Estimates, from a fitted model

compound | ML-estimated band gap [eV]
GeS₀.₈Se₀.₂, 1.46
FeCu₂SnTe₄, 0.76
TeMo2S3, 1.55
Sr3Er6Ge2Sb4Te20, 0.52
LaAl₂NiO₆ (space group P1̄, No. 2), 2.07
Tl₂ZnGeSe₄ (space group Pc, No. 7), 1.57
RbPS₆, 2.85
Si₃B₄S₆O₆ (space group R3̄, No. 148), 4.95
Nd0.5Dy0.5PO4 (space group I41/a), 7.31
CaMn(GeS₃)₂ (space group C2/c, No. 15), 2.47
Ce2Cl3P, 2.07
potassium trivanadate, 2.14
FeK0.97Rb0.03O2, 2.91
Ca₂La₂TiSe₃S₄, 1.10
Cu₇PS₅I, 2.00
Li0.8Zn0.23Ge1.77Ga0.2N3, 3.57
Ca2MoO5, 3.64
CsYS2, 3.89
K₃La₃Ge₄Se₁₄, 2.26
RbZn₄In₅Te₁₂, 1.54
BaAg₂Si₀.₁Sn₀.₉Se₄, 1.43
YPSe₂O₈, 5.35
Rb2Gd2Sb2Se9 (space group C2/m), 1.33
RbTi2BiO6, 3.26
Rb₂CsIn₀.₉₄La₀.₀₆F₆, 7.58
Sn₀.₀₆Pb₀.₉₄S, 0.44
MnIn₂PbSe₅, 1.38
MnTe₁.₉S₀.₁, 0.77
EuMoO4, 2.37
K4SeTe, 1.98
Tb₃GaS₆, 2.76
Ba₂Ga₂Sn₂Se₉, 2.09